Machine-learning estimates for known or invented materials.

[ML-PBEsol + SOC] ThAlSi4Rh4 (I4/mmm): resistivity at 300 K = 21.7 μΩ cm